ML-r²SCAN+rVV10 gives orthorhombic YSi(001) with an α-Co2Si(001) overlayer (remark: this method failed a lab check) a W_sep of 3.1 J/m².